Neural-network predictions for known or invented materials.

Calculations on non-crystalline Se-Ge-Te-Si-Ga (18 at.% Ge, 17 at.% Te, 11 at.% Si and 8 at.% Ga, balance Se) with an ML model of a learned potential yield a mass density of 4.3 g/cm3.
Calculations on non-crystalline Te-Si-Sb-Ge (7 at.% Si, 5 at.% Sb and 3 at.% Ge, balance Te) with an ML model of a learned potential yield a mass density of 5.5 g/cm3.
With an ML model of a learned potential, we obtain for amorphous Ge10Ga3Te87 a mass density of 5.6 g/cm3.
With an ML model of a learned potential, we obtain for non-crystalline S-Ge-Sb-Ga (41 at.% Ge, 11 at.% Sb and 5 at.% Ga, balance S) a mass density of 4.0 g/cm3.
Calculations on amorphous Si10Ge14Sb4S72 with an ML model of a learned potential yield a mass density of 2.2 g/cm3.
Calculations on amorphous Si65Al35 oxynitride with 40% N with an ML model of a learned potential yield a mass density of 2.8 g/cm3.
With an ML model of a learned potential, we obtain for non-crystalline S-Si-Ge-As-Te (16 at.% Si, 11 at.% Ge, 8 at.% As and 7 at.% Te, balance S) a mass density of 2.4 g/cm3.
Calculations on non-crystalline Ge-Te-S-Al (26 at.% Te, 19 at.% S and 15 at.% Al, balance Ge) with an ML model of a learned potential yield a mass density of 4.4 g/cm3.
With an ML model of a learned potential, we obtain for non-crystalline AlLaON (38 at.% Al, 3.8 at.% La, 49.5 at.% O and 8.7 at.% N) a mass density of 3.4 g/cm3.
With an ML model of a learned potential, we obtain for amorphous Mg47Si43Y10 oxide a mass density of 3.0 g/cm3.
With an ML model of a learned potential, we obtain for non-crystalline S-As-Ge-Te (28 at.% As, 21 at.% Ge and 19 at.% Te, balance S) a mass density of 4.0 g/cm3.
With an ML model of a learned potential, we obtain for non-crystalline aluminum strontium silicon oxide (Sr/(Al+Sr+Si) = 0.38, Si/(Al+Sr+Si) = 0.21) a mass density of 3.4 g/cm3.
With an ML model of a learned potential, we obtain for non-crystalline SiLaON (24 at.% Si, 14.1 at.% La, 47.7 at.% O and 14.2 at.% N) a mass density of 4.2 g/cm3.
With an ML model of a learned potential, we obtain for amorphous Mg50Al31As19 oxide a mass density of 3.2 g/cm3.
Calculations on amorphous Sb36Ge21S43 with an ML model of a learned potential yield a mass density of 4.3 g/cm3.
Calculations on non-crystalline Te-Ge-Se (20 at.% Ge and 19 at.% Se, balance Te) with an ML model of a learned potential yield a mass density of 5.1 g/cm3.
Calculations on non-crystalline silicon aluminum titanium tantalum oxide (Al/(Si+Al+Ti+Ta) = 0.22, Ti/(Si+Al+Ti+Ta) = 0.21, Ta/(Si+Al+Ti+Ta) = 0.04) with an ML model of a learned potential yield a mass density of 2.7 g/cm3.
With an ML model of a learned potential, we obtain for amorphous Sb25Ga75 a mass density of 5.1 g/cm3.
Calculations on amorphous As30Sb6Si9Se55 with an ML model of a learned potential yield a mass density of 4.1 g/cm3.
Calculations on non-crystalline Te-Si-Se-Ge (23 at.% Si, 18 at.% Se and 9 at.% Ge, balance Te) with an ML model of a learned potential yield a mass density of 4.2 g/cm3.
With an ML model of a learned potential, we obtain for amorphous As53Sb10Te37 a mass density of 5.4 g/cm3.
Calculations on non-crystalline S-Sb-As (23 at.% Sb and 15 at.% As, balance S) with an ML model of a learned potential yield a mass density of 3.6 g/cm3.
With an ML model of a learned potential, we obtain for non-crystalline Sr-Mg-O (cation ratio Sr:Mg = 69:31) a mass density of 4.0 g/cm3.
With an ML model of a learned potential, we obtain for non-crystalline As-Te-Se-Al (18 at.% Te, 11 at.% Se and 6 at.% Al, balance As) a mass density of 4.8 g/cm3.